Surrogate-model predictions

AlAs (F-43m), -1 state of N_As–V_As pair, zinc-blende / ML-HSE06 / long-range migration barrier: 2.63 eV
anatase (TiO2), C interstitial paired with an extra, interstitial C atom / ML-HSE06 / binding energy of the 0 complex: 2.18 eV
HfSiO4 (I41/amd), Al on the Hf sublattice and Mn on the Hf sublattice side by side / surrogate HSE06 (remark: shallow levels aren't counted) / (0/-1) level measured from the valence band maximum: 1.54 eV
bulk hexagonal BN, substitutional Si on the B site paired with an extra Co atom between lattice sites at nearest-neighbour distance / estimated HSE06 / binding energy (positive if they attract) (Si_B(-1) + Co_i(0) → Si_B–Co_i(-1)): 1.39 eV